Estimated by a model fitted to DFT

Compound  Theory  Remark  Work of separation [J/m²]
YNi2(111) deposited on Ta2Ni(110)  ML-r2SCAN+rVV10  -  4.3
SnSe2(0001) deposited on Bi2O2Se(101)  ML-r2SCAN+rVV10  -  0.4
PtAl(100) deposited on ZnSiAs2(100)  ML-r2SCAN+rVV10  this method failed a lab check: work of separation  1.5
B2O3(01−11) (trigonal boria structure)–In(101) interface  ML-r2SCAN+rVV10  this method failed a lab check: a work of adhesion's change between two substrates  0.2
Fm-3m Ir(111) on I4/mcm V5Si3(101)  ML-r2SCAN+rVV10  -  5.5
Nb3Te(110) deposited on Ca2ZnN2(001)  ML-r2SCAN+rVV10  this method failed a lab check: work of separation  2.2
TiAl-terminated Ti3AlC(111) (antiperovskite structure)–Be(0001) interface  ML-r2SCAN+rVV10  this method has passed no lab check, and failed one on pairs that react  3.8
cubic C(100) deposited on ZnGeAs2(100)  ML-r2SCAN+rVV10  -  2.9
TiSi-terminated Ti5Si3(0001) (Mn5Si3 structure)–Pb(111) interface  ML-r2SCAN+rVV10  this method has passed no lab check, and failed one on pairs that react  1.4
ThO2(111) deposited on Bi2O2Te(101)  ML-r2SCAN+rVV10  -  0.5
NbP(001) deposited on 1T'-MoTe2(001)  ML-r2SCAN+rVV10  -  2
ScPt3(111) deposited on Mo5Si3(101)  ML-r2SCAN+rVV10  -  4.1
Be(0001) deposited on BaZrN2(001)  ML-r2SCAN+rVV10  this method failed a lab check: work of separation  1.1
Bi(0001) deposited on BaZnO2(10-10)  ML-r2SCAN+rVV10  this method failed a lab check: work of separation  0.5
VN(100) deposited on CuAlTe2(110)  ML-r2SCAN+rVV10  this method failed a lab check: work of separation  0.8
V3Sn(100) deposited on LiTa3O8(110)  ML-r2SCAN+rVV10  this method failed a lab check: work of separation  1.7